{"compound": "cubic Th₂Fe₇Ni₁₅Te₁₂Pt₃", "space_group": "#221", "method": "ML-r2SCAN", "estimated energy band gap [eV]": 0.00}
{"compound": "1L BiOCl supported on Fe (100)", "method": "ML-r²SCAN+rVV10 with HSE06 band edges", "remark": "this method failed a lab check", "φ_Bn [eV]": -0.57}
{"compound": "interface between TaAl₃ and GaP (110)", "method": "ML-r2SCAN", "interfacial energy [J/m²]": 1.20}
{"compound": "cubic PdAg₂InSr₆", "space_group": "#216", "system": "interstitial Pd diffusion, path: the easiest", "method": "ML-r²SCAN on a learned potential's paths", "activation energy for migration [eV]": 0.55}